Machine-learning estimates, not calculations

* hexagonal Ti2InN(0001)/rutile RuO2(100): surrogate r2SCAN+rVV10 work of separation 5.56 J/m2
* A15 Cr3Si(110)/rutile RuO2(100): surrogate r2SCAN+rVV10 work of separation 6.12 J/m2
* orthorhombic RuB2(001)/hexagonal Mg(0001): surrogate r2SCAN+rVV10 work of separation 3.15 J/m2
* fcc Pt(100)/rock-salt KH(100): surrogate r2SCAN+rVV10 (remark: this method failed a lab check: work of separation) work of separation 1.82 J/m2
* rhombohedral NiS(02-21)/orthorhombic PdGe(111): surrogate r2SCAN+rVV10 work of separation 1.63 J/m2
* hcp Os(0001)/cubic ScPd3(111): surrogate r2SCAN+rVV10 work of separation 4.73 J/m2
* interface between Cu(001) and baddeleyite-structured ZrO2(111): surrogate r2SCAN+rVV10 (remark: this method failed a lab check: a work of adhesion's change between two substrates) work of separation 1.04 J/m2
* orthorhombic TcP3(100)/monoclinic MnPS3(001): surrogate r2SCAN+rVV10 work of separation 0.33 J/m2
* cubic MgAu(111)/rhombohedral Y2C(0001): surrogate r2SCAN+rVV10 work of separation 2.42 J/m2
* cubic DyH2(110)/fcc Ag(111): surrogate r2SCAN+rVV10 work of separation 1.62 J/m2
* monoclinic HfSe3(001)/columbite CaNb2O6(010): surrogate r2SCAN+rVV10 work of separation 0.33 J/m2
* tetragonal Ta2Ni(110)/rhombohedral MgTiO3(0001): surrogate r2SCAN+rVV10 (remark: this method failed a lab check: work of separation) work of separation 2.87 J/m2
* Pm-3m Sc3InN(100) on P4/mmm Ba2Nb5O9(001): surrogate r2SCAN+rVV10 work of separation 2.03 J/m2
* Pmmn Cu3Al(021) on Cmcm ScSi(001): surrogate r2SCAN+rVV10 work of separation 2.41 J/m2
* monoclinic BiVO4(010)/tetragonal Ba3SiO5(001): surrogate r2SCAN+rVV10 work of separation 1.3 J/m2
* hexagonal Nb2AlC(0001)/hexagonal GaN(10-10): surrogate r2SCAN+rVV10 (remark: this method failed a lab check: work of separation) work of separation 3.82 J/m2
* interface between Na(110) and VB(101): surrogate r2SCAN+rVV10 (remark: this method has passed no lab check, and failed one on pairs that react) work of separation 1.37 J/m2
* Fm-3m LiF(100) on R-3m NaLuS2(10-14): surrogate r2SCAN+rVV10 work of separation 0.47 J/m2
* C2/m Nb6C5(11-1) on P6/mmm HfB2(0001): surrogate r2SCAN+rVV10 work of separation 4.51 J/m2
* bcc Ta(110)/monoclinic LuNbO4(110): surrogate r2SCAN+rVV10 (remark: this method failed a lab check: work of separation) work of separation 1.53 J/m2
* Fm-3m K2SnCl6(110) on F-43m ZnSe(110): surrogate r2SCAN+rVV10 work of separation 0.23 J/m2
* hexagonal LiPd(0001)/monoclinic ScNbO4(110): surrogate r2SCAN+rVV10 (remark: this method failed a lab check: work of separation) work of separation 1.33 J/m2
* L12 NbRh3(111)/CsCl-type PrHg(111): surrogate r2SCAN+rVV10 work of separation 3.18 J/m2
* orthorhombic ScGe(001)/hexagonal Ti(0001): surrogate r2SCAN+rVV10 work of separation 3.17 J/m2